Neither calculated nor measured, every value below is a machine-learned model's estimate of what the named method would find. Some random noise has been added.

The interface segregation energy obtained with ML-r2SCAN for Ga substituting for Si at the interface of Ta5Si3 on Si(111) (remark: an idealized interface) is about -0.8 eV.
The ML-HSE06 defect binding energy (pair and separate parts all uncharged, positive means bound) for one O atom adsorbed on the sheet adjacent to S occupying one Mo site in monolayer MoTe2 is 0.4 eV.
At the ML-HSE06 level, the binding energy (separated minus paired, all defects neutral) for the nearest-neighbour pair of Ge on the Si sublattice and Mn on the Si sublattice in Si (Fd-3m) is 0.34 eV.
For a system consisting of one Co atom adsorbed on the sheet and Ta at a site normally held by W on neighbouring sites in monolayer WS2, the ML-HSE06 pair binding strength (energy by which the neutral pair lies below its separate neutral constituents) is about 2.5 eV.
ML-r2SCAN+rVV10 predicts the relaxed work of separation (cost per unit area of detaching the film, with the impurity on the more favourable face) for the interface between Mo(110) and TaN-ended Ta2N(10-11) (ε-Fe2N structure) containing F at 7.8 atoms per nm² (remark: this method has passed no lab check, and failed one on pairs that react) to be 1.3 J/m².
The ML-r2SCAN+rVV10 data give the relaxed separation work for an interface holding 9.7 S atoms per square nanometre between Bi(0001) and N-ended TaN(10-12) (tungsten carbide structure) (remark: this method has passed no lab check, and failed one on pairs that react) as 0.39 J/m2.
